Surrogate-model predictions

theta-Al2O3, F at a site normally held by O immediately neighbouring Ge occupying one Al site by estimated HSE06 (remark: shallow levels aren't counted) -> 0/-2 level below the conduction band minimum 0.23 eV
hexagonal La2O3, nearest-neighbour configuration of the Cl interstitial and P at a site normally held by La by surrogate HSE06 (remark: shallow levels aren't counted) -> ε(-3/-4) measured down from the conduction band edge 0.19 eV
wurtzite GaN, Sc-on-Ga substitution immediately neighbouring Sr on the Ga sublattice by ML-HSE06 (remark: shallow levels aren't counted) -> transition level below conduction band (+1/0) 2.91 eV
zinc-blende GaAs [F-43m], Ge on the Ga sublattice immediately neighbouring the P-on-Ga substitution by ML-estimated HSE06 (remark: shallow levels aren't counted) -> transition level below conduction band (+2/+1) 0.83 eV
tetragonal SrTiO3, Si_O-Zr_Ti pair by ML-predicted HSE06 (remark: shallow levels aren't counted) -> +4/+2 transition level relative to the CBM (downward) 1.06 eV
CuAu-type InGaAs2, single N interstitial and an extra Cr atom between lattice sites on neighbouring sites, an ordered alloy by ML-HSE06 (remark: shallow levels aren't counted) -> +1/0 level below the conduction band minimum 0.04 eV
molybdenite (MoS2) [P63/mmc], Re on Mo's site next to interstitial Be by ML-predicted HSE06 (remark: shallow levels aren't counted) -> ε(+2/+1) measured down from the conduction band edge 1.01 eV
α-Ge, complex of Bi at a Ge site and a vacancy on the Ge site by ML-estimated HSE06 (remark: shallow levels aren't counted) -> E_C − ε(0/-1) 0.57 eV
alpha-quartz SiO2 [P3221], Sc at a site normally held by Si as a nearest neighbour of the Li_i defect by surrogate HSE06 (remark: shallow levels aren't counted) -> depth of the 0/-2 level below the CBM 0.33 eV
zinc-blende ZnS, Mo on Zn's site next to a vacancy of S by ML-estimated HSE06 (remark: shallow levels aren't counted) -> transition level below conduction band (+2/+1) 2.33 eV
bixbyite Sc2O3, F on the O sublattice directly beside I at a site normally held by O by estimated HSE06 (remark: shallow levels aren't counted) -> distance of the +2/0 level below the conduction band 1.07 eV
β-Si3N4, nearest-neighbor pair of a Re atom occupying a Si site and Li in place of one Si atom by ML-HSE06 (remark: shallow levels aren't counted) -> transition level below conduction band (0/-1) 4.28 eV
m-ZrO2, Sc on Zr's site next to interstitial O by estimated HSE06 (remark: shallow levels aren't counted) -> depth of the 0/-1 level below the CBM 3.91 eV
monoclinic HfO2, C substituting for O as a nearest neighbour of the Mo_Hf substitutional defect by ML-HSE06 (remark: shallow levels aren't counted) -> energy of the +8/+6 transition below the conduction band bottom 4.38 eV
rock-salt MgO, one C atom in place of a host O atom and K on the Mg sublattice on neighbouring sites by surrogate HSE06 (remark: shallow levels aren't counted) -> transition level below conduction band (-2/-3) 1.59 eV
rutile SnO2, S-on-O substitution next to Ca at a site normally held by Sn by ML-HSE06 (remark: shallow levels aren't counted) -> 0/-2 level below the conduction band minimum 0.58 eV
rutile GeO2, Sn on Ge's site next to W on Ge's site by ML-predicted HSE06 (remark: shallow levels aren't counted) -> energy of the +1/0 transition below the conduction band bottom 0.41 eV
4H-SiC, first-neighbour pair formed by Bi occupying one Si site and a single Se atom replacing C by ML-estimated HSE06 (remark: shallow levels aren't counted) -> charge transition level (0/-1) below the conduction band minimum 0.17 eV
diamond (C), single Na interstitial next to a single S atom replacing C by ML-estimated HSE06 (remark: shallow levels aren't counted) -> energy of the +1/0 transition below the conduction band bottom 1.71 eV
zinc-blende GaP, Hf at a site normally held by Ga in the first coordination shell of the Ga monovacancy by estimated HSE06 (remark: shallow levels aren't counted) -> E_C − ε(-1/-2) 1.42 eV
bixbyite In2O3 [Ia-3], Be replacing an In atom beside Al replacing an In atom by surrogate HSE06 (remark: shallow levels aren't counted) -> +1/0 thermodynamic level below the CBM 1.61 eV